Estimates from a network trained on simulations for materials that may not exist (not calculations):

We ran ML-r2SCAN+rVV10 on non-crystalline silicon lanthanum aluminum oxynitride (Si0.72La0.24Al0.04O0.744N0.744) (remark: a learned potential made the glass) and found that its mass density is 3.92 g/cm^3.

We ran ML-r2SCAN+rVV10 on non-crystalline Zr0.51La0.32Nb0.17Ox (remark: a learned potential made the glass) and found that its mass density is 5.65 g/cm^3.

When non-crystalline silicon hafnium oxide (Hf/(Si+Hf) = 0.22) is calculated with ML-r2SCAN+rVV10 (remark: a learned potential made the glass), the mass density is 3.51 g/cm^3.

We ran ML-r2SCAN+rVV10 on amorphous Hf41Ni39B20 oxide (remark: a learned potential made the glass) and found that its mass density is 7.16 g/cm^3.

We ran ML-r2SCAN+rVV10 on amorphous Pt44Ta22Nb18Zr16 oxide (remark: a learned potential made the glass) and found that its mass density is 6.84 g/cm^3.

When non-crystalline Ge–As–Se (35 at.% Ge, 4 at.% As and 61 at.% Se) is calculated with ML-r2SCAN+rVV10 (remark: a learned potential made the glass), the mass density is 4.34 g/cm^3.

When non-crystalline Ge0.63Zn0.18W0.11In0.08Ox is calculated with ML-r2SCAN+rVV10 (remark: a learned potential made the glass), the mass density is 4.75 g/cm^3.

We ran ML-r2SCAN+rVV10 on non-crystalline Ag–Se–S (21 at.% Ag, 25 at.% Se and 54 at.% S) (remark: a learned potential made the glass) and found that its mass density is 4.27 g/cm^3.

We ran ML-r2SCAN+rVV10 on non-crystalline In–Sn–Te–S (24 at.% In, 15 at.% Sn, 7 at.% Te and 54 at.% S) (remark: a learned potential made the glass) and found that its mass density is 4.69 g/cm^3.

When a-Co–Fe–B–P (61 at.% Co, 11 at.% Fe, 16 at.% B and 12 at.% P) is calculated with ML-r²SCAN (remark: a learned potential made the glass), the mass density is 7.82 g/cm^3.

When amorphous Ta42Hf35Sc13La10 oxide is calculated with ML-r2SCAN+rVV10 (remark: a learned potential made the glass), the mass density is 7.88 g/cm^3.

When non-crystalline Si–Te (61 at.% Si and 39 at.% Te) is calculated with ML-r2SCAN+rVV10 (remark: a learned potential made the glass), the mass density is 3.84 g/cm^3.